{"compound": "cubic diamond (carbon)", "system": "N at a substitutional site", "method": "ML-HSE06 hybrid DFT", "remark": "further charges may be stable", "charge-state transition level (+1/0) referenced to the VBM [eV]": 3.4}
{"compound": "La₂YWO₃N₃", "space_group": "P2₁, No. 4", "system": "W antisite on the N site", "method": "ML-HSE06 hybrid DFT", "remark": "further charges may be stable", "charge-state transition level (+1/0) referenced to the VBM [eV]": 2.6}
{"compound": "BaCa₂O₃", "space_group": "P-3m1, No. 164", "system": "F-on-O substitution", "method": "ML-HSE06 hybrid DFT", "remark": "further charges may be stable", "charge-state transition level (+1/0) referenced to the VBM [eV]": 4.1}
{"compound": "HfF₄ (hafnium tetrafluoride)", "space_group": "P2₁/c, No. 14", "system": "F self-interstitial", "method": "ML-r²SCAN with HSE06 band edges", "remark": "further charges may be stable", "charge-state transition level (+1/0) referenced to the VBM [eV]": 1.3}
{"compound": "SrO₂ (strontium peroxide)", "space_group": "C2/c, No. 15", "system": "N-on-O substitution", "method": "ML-DD-RSH-CAM", "remark": "further charges may be stable", "charge-state transition level (+1/0) referenced to the VBM [eV]": 2.9}
{"compound": "CuIn₂PS₂", "space_group": "I-4m2, No. 119", "system": "interstitial Li", "method": "ML-HSE06 hybrid DFT", "remark": "further charges may be stable", "charge-state transition level (+1/0) referenced to the VBM [eV]": 0.9}
{"compound": "Al₂Se₃ (aluminum selenide)", "space_group": "C2/m, No. 12", "system": "I-on-Se substitution", "method": "ML-HSE06 hybrid DFT", "remark": "further charges may be stable", "charge-state transition level (+1/0) referenced to the VBM [eV]": 2.1}
{"compound": "chalcopyrite silver indium telluride", "system": "P-on-Te substitution", "method": "ML-HSE06 hybrid DFT", "remark": "further charges may be stable", "charge-state transition level (+1/0) referenced to the VBM [eV]": 0.0}